Output of a DFT surrogate

We ran ML-r2SCAN+rVV10 with HSE06 band edges on Rh (111) on Y2SiO5 (001) and found that its φ_Bn is 3.71 eV. When monoclinic K3Ca10Mg6Co2O24 (No. 12) is calculated with ML-r2SCAN+U, the incompressibility is 102 GPa. We ran ML-r2SCAN meta-GGA on monoclinic MnCo4Al (No. 12) and found that its intraband plasma frequency is 4.74 eV. We ran ML-r2SCAN+rVV10 with HSE06 band edges on the Re (10-10)/1L BiOI junction (remark: this method failed a lab check) and found that its φ_Bn is -0.52 eV. We ran ML-r2SCAN+D3 on a-Ge0.36Sb0.05Te0.4Se0.19 (remark: a learned potential made the glass) and found that its estimated bandgap energy with band tails omitted is 1.06 eV. When a-Co0.39Zr0.26C0.05N0.3 (ρ = 2.467 g/cm³) is calculated with ML-r2SCAN+rVV10 (remark: a learned potential made the glass), the formation energy relative to the pure elements is -0.60 eV per atom. When a monoclinic AgZnInTe3(010) slab (No. 8) is calculated with an ML model of the study of adsorption in HSE06+D4 (starting from r2SCAN's structures), the O adsorption energy (HSE06+D4) is 1.98 eV. When monoclinic LuS2 (No. 14) is calculated with ML-r2SCAN meta-GGA, the E_f is -1.93 eV per atom.